Formula	Method	Remark	Result
Ge/In0.125Al0.875As0.6875P0.3125 on Ge(110)	ML-HSE06 + SOC	this method failed a lab check	valence band lineup (Ge measured from In₀.₁₂₅Al₀.₈₇₅As₀.₆₈₇₅P₀.₃₁₂₅) 1.25 eV
In₀.₃₇₅Ga₀.₆₂₅As₀.₃₇₅Sb₀.₆₂₅/In₀.₁₂₅Al₀.₁₂₅Ga₀.₇₅Sb heterojunction, coherently strained to (001)-oriented GaSb	ML-HSE06 + SOC	this method failed a lab check	valence band lineup (In₀.₃₇₅Ga₀.₆₂₅As₀.₃₇₅Sb₀.₆₂₅ measured from In₀.₁₂₅Al₀.₁₂₅Ga₀.₇₅Sb) -0.13 eV
GaSb₀.₂₅As₀.₇₅/Ga₀.₆₈₇₅Al₀.₃₁₂₅As heterojunction, coherently strained to (001)-oriented In₀.₆₂₅Al₀.₃₇₅As	ML-HSE06 + SOC	this method failed a lab check	valence band lineup (GaAs₀.₇₅Sb₀.₂₅ measured from Al₀.₃₁₂₅Ga₀.₆₈₇₅As) 0.30 eV
In₀.₁₈₇₅Al₀.₁₂₅Ga₀.₆₈₇₅As₀.₆₂₅P₀.₃₇₅/Ga₀.₈₁₂₅Al₀.₁₈₇₅As heterojunction, coherently strained to (001)-oriented Si₀.₂₅Ge₀.₇₅	ML-HSE06 + SOC	this method failed a lab check	valence band lineup (In₀.₁₈₇₅Al₀.₁₂₅Ga₀.₆₈₇₅As₀.₆₂₅P₀.₃₇₅ measured from Al₀.₁₈₇₅Ga₀.₈₁₂₅As) -0.09 eV